Estimates, from a fitted model

Columns: ML-estimated c-axis lattice constant [Å]; ML-estimated room-temperature thermal conductivity [W m⁻¹ K⁻¹]
hexagonal Nb$_{2}$In$_{0.91}$Sn$_{0.09}$C (space group P6$_{3}$/mmc): 15.84 21.8
K3H2B5O10 (space group P41212): 8.71 1.79
hexagonal HoNiPb (space group P6$_{3}$mc): 4.569 14.0
ErOBr (space group P4/nmm): 8.67 3.56
HoTlTe2 (space group R-3m): 23.87 0.98
hexagonal Er$_{7}$S$_{12}$I$_{2}$ (space group P$\bar{6}$): 7.17 1.14
EuAsNiF (space group P4/nmm): 9.08 3.74
hexagonal SrErO$_{3}$ (space group P6$_{3}$cm): 11.47 2.98
Li2TeS4 (space group P4122): 7.95 1.31
rhombohedral Na$_{2}$Pb(HO)$_{6}$ (space group R$\bar{3}$): 10.39 2.18
rhombohedral Mn$_{4}$As$_{3}$ (space group R3m): 7.80 2.76
tetragonal EuTe$_{3}$ (space group I4/mmm): 10.82 11.4
tetragonal Hf$_{3}$Pt$_{5}$V$_{2}$ (space group P4/mbm): 4.596 3.73
hexagonal ErSr$_{3}$As$_{3}$ (space group P6$_{3}$/mmc): 11.44 1.31
hexagonal Hf$_{5}$Si$_{3}$Ni (space group P6$_{3}$/mcm): 4.484 11.9
hexagonal YBaSi$_{4}$Sb$_{7}$ (space group P6$_{3}$mc): 11.90 1.77
Nb0.17Ti0.83S2 (space group P-3m1): 7.95 3.86
RbPb2C2O6F (space group P63/mmc): 9.89 0.81
K21Tl3Mo12O16 (space group R-3c): 11.26 1.44
trigonal TlAgS$_{2}$ (space group P$\bar{3}$1m): 9.40 1.00
Mn3Nb2CoO9 (space group P3c1): 12.77 2.27
tetragonal Se$_{2}$O$_{5}$Cl$_{2}$ (space group P$\bar{4}$2$_{1}$c): 6.63 2.03
Hf3Al0.58Si1.42 (space group P4/mbm): 4.163 13.7
tetragonal Mn$_{4}$SiB$_{2}$Mo (space group I4/mcm): 9.92 12.8
tetragonal PdPb (space group P4/mmm): 4.550 27.9
hexagonal Ho$_{10}$LaAl$_{3}$ (space group P6$_{3}$/mmc): 9.21 3.62
K1.37Rb1.63Sb2Au3 (space group R-3m): 23.22 0.72
rhombohedral DyPbO$_{2}$ (space group R$\bar{3}$m): 18.86 24.2
trigonal Ba$_{3}$NbAl$_{3}$Si$_{2}$O$_{14}$ (space group P321): 5.29 2.03
Al2BrO4Pr (space group P4/mmm, #123): 8.66 3.71
hexagonal InCo$_{2}$ (space group P6$_{3}$/mmc): 4.813 15.3
hexagonal Zr$_{5}$AlSn$_{2.8}$Sb$_{0.2}$ (space group P6$_{3}$/mcm): 6.05 8.3